C12H16B2Ca (P21/c) / ML-r²SCAN+rVV10 / estimated electronic band gap 3.8 eV
monoclinic In2MnS6Zr2 (C2/m), indium vacancy defect / ML-r²SCAN with HSE06 band edges (remark: further charges may be stable) / acceptor ionization energy (0/-) 0.0 eV
melt-quenched amorphous Si0.6Al0.4OxNy (N/(N+O) = 0.21) / ML-r²SCAN+rVV10 (remark: a learned potential made the glass) / E-modulus 126 GPa
monoclinic GdNi2O4 (C2/c) / ML-r²SCAN+U / G 67 GPa
orthorhombic CuHO5SrV (P212121) / ML-r²SCAN+U / ΔHf -2.2 eV/atom
tetragonal Ba6MoNb2O18Ta2Y (P4/nmm) / ML-r²SCAN+U / bulk modulus 167 GPa
amorphous SiO2/HfO2 stack with an oxide layer whose cations are 75% yttrium and 25% magnesium / ML-r²SCAN (remark: a learned potential made the glass; this method failed a lab check; the HfO2 is largely crystalline) / gate threshold voltage shift -0.39 V
trigonal GeO48Pt7Sr8Te8 (P312) / ML-r²SCAN / CBM effective mass 3 m_0
β-(AlxGa1−x)2O3 (x = 0.25)/β-(AlxGa1−x)2O3 (x = 0.625) heterojunction, (010) orientation, at the in-plane lattice constant of β-Al1.5Ga0.5O3 / an ML model of a dielectric-dependent hybrid + SOC (remark: this method failed a lab check) / CBO (β-Al1.25Ga0.75O3 − β-Al0.5Ga1.5O3) 0.9 eV
rhombohedral AlPd2SrY(0001) slab (R-3m) / ML-r²SCAN / work function φ 2.3 eV
silicon in cobalt at 750 K / ML-r²SCAN / free energy change per solute atom on segregation from the bulk to grain boundaries -0.3 eV
cubic Bi12O20P (I23), single Bi ↔ P site swap, charge: 0 / ML-r²SCAN+U / energy cost of swapping two nearby atoms 1.7 eV
Pm-3m YZn(110) on P-3m1 PtS2(0001) / ML-r²SCAN+rVV10 with HSE06 band edges (remark: this method failed a lab check) / n-SBH 0.6 eV
trigonal Ac3In3NdTe4Tl (P-3m1) / ML-r²SCAN+rVV10 (remark: without LO-TO splitting) / ω_max(Γ) 146 cm^-1
orthorhombic ordered Ga0.5Al0.5Cl2 (Pnna) / ML-r²SCAN / bulk modulus 11 GPa
Re(0001)/BaO-ended cubic perovskite-structured BaZrO3(001) / ML-r²SCAN+rVV10 with HSE06 band edges / n-SBH 1.5 eV